Properties predicted by machine learning (not simulated directly)

A neutral missing O atom in AgCoO4Pd [P-1, No. 2] (O-rich) was studied in ML-r2SCAN+U, where its E_f equals 1.8 eV.

H2K6Pd [P-62m, No. 189] was studied in ML-r2SCAN+rVV10, where its shear modulus of elasticity equals 4.1 GPa.

Br2CuGa4I3 [C222_1, No. 20] was studied in ML-HSEsol (remark: without LO-TO splitting), where its highest-frequency Γ mode without LO–TO splitting equals 237 1/cm.

Na5NpO6 [C2/m, No. 12] was studied in ML-r2SCAN+U and HSE06, where its static εr equals 10.

the GaSb0.625As0.375/In0.625Ga0.375As0.5P0.5 interface, strained to InP (001) was studied in ML-HSE06+SOC (remark: this method failed a lab check), where its ΔEv (first layer relative to the second layer) equals 0.7 eV.

Within ML-r2SCAN meta-GGA, a single sulfur impurity atom in α-tungsten is found to have an impurity solution energy relative to its pure element of 2.8 eV.

B2InMgPd14Pt5 [Cm, No. 8] was studied in ML-r2SCAN meta-GGA, where its compression modulus equals 187 GPa.

A S-on-Ga antisite defect in magnesium thiogallate (MgGa2S4) [Fd-3m, No. 227] was studied in ML-HSE06 hybrid DFT (remark: further charges may be stable), where its (+1/0) level relative to the valence band maximum equals 1.4 eV.